amorphous silicon magnesium oxynitride (Mg/(Si+Mg) = 0.05, N/(N+O) = 0.49) by ML-DFT (r2SCAN) (remark: a learned potential made the glass) -> total dielectric constant (electronic + ionic) 6.46
amorphous La57Al27Hf16 oxide by ML-DFT (r2SCAN) (remark: a learned potential made the glass) -> total dielectric constant (electronic + ionic) 20.4
amorphous Zr46Al44Ba10 oxide by ML-DFT (r2SCAN) (remark: a learned potential made the glass) -> total dielectric constant (electronic + ionic) 15.5
amorphous Sn77Bi15Zn8 oxide by ML-DFT (r2SCAN) (remark: a learned potential made the glass) -> total dielectric constant (electronic + ionic) 16.2
amorphous Hf0.7Sr0.23Zr0.07O1.77 by ML-DFT (r2SCAN) (remark: a learned potential made the glass) -> total dielectric constant (electronic + ionic) 17.3
amorphous Zn0.66Sc0.22Mg0.12O1.11 by ML-DFT (r2SCAN) (remark: a learned potential made the glass) -> total dielectric constant (electronic + ionic) 13.9
amorphous Zr60Ga40 oxide by ML-DFT (r2SCAN) (remark: a learned potential made the glass) -> total dielectric constant (electronic + ionic) 18.7
amorphous Hf46Al34La15Si5 oxide by ML-DFT (r2SCAN) (remark: a learned potential made the glass) -> total dielectric constant (electronic + ionic) 15.8
amorphous In0.37Ga0.24Si0.23Zn0.16O1.53 by ML-DFT (r2SCAN) (remark: a learned potential made the glass) -> total dielectric constant (electronic + ionic) 11.3
amorphous As0.61Fe0.39 by ML-DFT (r2SCAN) (remark: a learned potential made the glass) -> total dielectric constant (electronic + ionic) 18.3
amorphous As0.56Te0.36Sb0.05Ge0.03 by ML-DFT (r2SCAN) (remark: a learned potential made the glass) -> total dielectric constant (electronic + ionic) 24.1
amorphous lanthanum magnesium calcium niobium oxynitride (Mg/(La+Mg+Ca+Nb) = 0.18, Ca/(La+Mg+Ca+Nb) = 0.08, Nb/(La+Mg+Ca+Nb) = 0.05, N/(N+O) = 0.28) by ML-DFT (r2SCAN) (remark: a learned potential made the glass) -> total dielectric constant (electronic + ionic) 25.5
Ga0.78Ge0.11Si0.06As0.05 glass by ML-DFT (r2SCAN) (remark: a learned potential made the glass) -> total dielectric constant (electronic + ionic) 19.7
amorphous zirconium hafnium oxynitride (Hf/(Zr+Hf) = 0.09, N/(N+O) = 0.08) by ML-DFT (r2SCAN) (remark: a learned potential made the glass) -> total dielectric constant (electronic + ionic) 24.8
amorphous Sb0.39Se0.28Ge0.23Te0.1 by ML-DFT (r2SCAN) (remark: a learned potential made the glass) -> total dielectric constant (electronic + ionic) 31.3
amorphous Ca0.85Si0.15O1.15 by ML-DFT (r2SCAN) (remark: a learned potential made the glass) -> total dielectric constant (electronic + ionic) 12.6
amorphous Al49In12Te39 by ML-DFT (r2SCAN) (remark: a learned potential made the glass) -> total dielectric constant (electronic + ionic) 15.7
amorphous P0.45Te0.34S0.21 by ML-DFT (r2SCAN) (remark: a learned potential made the glass) -> total dielectric constant (electronic + ionic) 17.8
amorphous As12Ge18Se48Te22 by ML-DFT (r2SCAN) (remark: a learned potential made the glass) -> total dielectric constant (electronic + ionic) 12.0
amorphous As39Ge9Se38Te14 by ML-DFT (r2SCAN) (remark: a learned potential made the glass) -> total dielectric constant (electronic + ionic) 12.9
amorphous Ta0.42Nb0.36Ti0.18Al0.04O2.37 by ML-DFT (r2SCAN) (remark: a learned potential made the glass) -> total dielectric constant (electronic + ionic) 21.1
amorphous Te0.46Zr0.35Si0.11Se0.08 by ML-DFT (r2SCAN) (remark: a learned potential made the glass) -> total dielectric constant (electronic + ionic) 19.5
amorphous Sn0.41Al0.3In0.29O1.7 by ML-DFT (r2SCAN) (remark: a learned potential made the glass) -> total dielectric constant (electronic + ionic) 13.5
amorphous Ta29Ga22Se49 by ML-DFT (r2SCAN) (remark: a learned potential made the glass) -> total dielectric constant (electronic + ionic) 16.9